Properties predicted by machine learning:

formula  symmetry  case  method  remark  result
Ac3ONSe2  C2/m  -  ML-HSE06 hybrid DFT  -  high-frequency dielectric constant ε_∞ 5.5
(201)-oriented ordered KSn0.5Si1.5As3 surface  C2/c  from the bulk band edges  ML-r²SCAN+rVV10  -  ionization potential 4.2 eV
Pt4CuSb3  C2/m  (312) surface  ML-r²SCAN+rVV10  -  specific surface energy 1.0 J m⁻²
a-As22Si7Sb4S67  -  -  ML-r²SCAN+D3  a learned potential made the glass  energy of formation -0.2 eV atom⁻¹